At the ML-r2SCAN+rVV10 level, a (201) slab of monoclinic K7RbLi8Ce8S24 (P2_1/m) shows a surface energy σ of 0.51 J m-2. At the ML-DFT-r2SCAN level, Ba and Ta on each other's sites in BaTa2O6 (C2/c) (charge: 0) shows an antisite pair formation energy (nearby sites) of 5.92 eV. At the ML-DFT-r2SCAN level, a (100) slab of cubic CoPtZnAl (F-43m) shows a surface energy σ of 2.13 J m-2. According to ML-DFT-HSE06, the point defect Se_Br in orthorhombic Cu3P4S3Br3 (Pnma) (remark: further charges may be stable) has a (0/1-) level relative to the valence band maximum of 1.24 eV. At the ML-DFT-r2SCAN level, triclinic CsLiZnGeSe4 (P1) shows a hole eff. mass of 1.39 m_e. At the ML-r2SCAN+rVV10 level, the (310) surface of SnGe2TeSe2 (Cmc21) (from the bulk band edges) shows an IP of 4.85 eV. At the ML-DFT-r2SCAN level, a (110) slab of orthorhombic CsPO3 (Cmce) shows a surface energy σ of 0.18 J m-2. According to ML-DD-RSH-CAM, Nb on P's site in Sr3Zn2P4 (P21/c) (remark: further charges may be stable) has a (0/1-) level relative to the valence band maximum of 0.88 eV.